compound  space group  case  functional  remark  result
monoclinic CsRbTlAlS₄(100) surface  C2/c  -  ML-r2SCAN  -  surface energy 0.2 J/m²
AgVOF4  Pnma  -  ML-HSE06  -  electronic permittivity 2.9
Sn2PdGa  P-1  neutral Sn vacancy, Sn-rich  ML-r2SCAN+rVV10  -  defect formation energy 0.9 eV
La2Pd15Ag2  R-3m  -  ML-HSE06  -  predicted band gap 0.0 eV
amorphous silicon lanthanum aluminum oxide (Si₀.₄₄La₀.₂₈Al₀.₂₈O₁.₇₂)  -  -  ML-r2SCAN  a learned potential made the glass  predicted gap with tail states 4.4 eV
cubic RuPtAs (ruthenium platinum arsenide)  F4̄3m  -  ML-r2SCAN  -  predicted band gap 0.0 eV
amorphous Si81W19 oxynitride with 73% N  -  -  ML-r2SCAN with HSE06's shift  a learned potential made the glass; this method failed a lab check  predicted Tauc gap 3.5 eV
amorphous zinc lutetium magnesium lanthanum oxide (Zn₀.₅₆Lu₀.₁₉Mg₀.₁₇La₀.₀₈O₁.₁₃₅)  -  -  ML-r2SCAN+rVV10  a learned potential made the glass  formation energy -2.4 eV/atom
rhombohedral Sr₂YAsO₆(112̄0) surface  R3̄  from the bulk band edges  ML-HSE06  -  ionization potential 7.2 eV
monoclinic La₃BiO₆ (lanthanum bismuth oxide)  P2₁/m  -  ML-HSE06  -  electronic permittivity 4.3
KBaCu2S4  I4mm  (102) surface  ML-r2SCAN+rVV10  -  surface energy 0.5 J/m²
InP(110) with a Nb overlayer  -  -  ML-r2SCAN  -  interface energy -0.7 J/m²
monoclinic ZrCdTeRuN₂O₁₃(010) surface  P2₁/c  from the bulk band edges  ML-HSE06  -  ionization potential 8.1 eV
a-Hf₂₃.₄Al₁₂.₆Sr₅.₉O₃₁.₄N₂₆.₈  -  -  ML-r2SCAN  a learned potential made the glass  static dielectric constant 17
orthorhombic Sr₅Ni₁₀Sb₄As₆  I222  -  ML-r2SCAN  without LO-TO splitting  top optical phonon 272 cm⁻¹
Cs2PuO4  I4/mmm  (301) surface  ML-r2SCAN  -  surface energy 0.3 J/m²
orthorhombic La-Ta-Ga compound LaTaGa(101) surface  Pnma  -  ML-r2SCAN  -  adsorption energy of CH3 by r2SCAN -0.2 eV
monoclinic Na₂MnAg₂PdF₁₂  C2/c  -  ML-HSE06  -  predicted band gap 1.6 eV
a-(Si₀.₆₄Zr₀.₃₆)O₂  -  -  ML-r2SCAN+rVV10  a learned potential made the glass  density 3.3 g/cm³
tetragonal YTlHg₂Te₄S₃  I4̄m2  -  ML-r2SCAN  -  hole mass 0.5 m_e
amorphous Si73W27 oxynitride with 22% N  -  -  ML-r2SCAN+rVV10  a learned potential made the glass  density 4.0 g/cm³
cubic magnesium sulphide  Fm3̄m  substitutional Sb impurity at the S site, at the defect's most favorable μ limit  ML-r2SCAN with HSE06 band edges  further charges may be stable  formation energy with Fermi level in mid gap 2.0 eV
Nb-Ga-Sc metallic glass (34 at.% Ga and 11 at.% Sc, balance Nb)  -  -  ML-r2SCAN+rVV10  a learned potential made the glass  formation energy -0.2 eV/atom
Co₂FeAl(110) [Fm3̄m] deposited on BaF₂(110) [Fm3̄m], lattice match 3  -  -  ML-r2SCAN+rVV10 with HSE06 band edges  this method failed a lab check  electron barrier 3.0 eV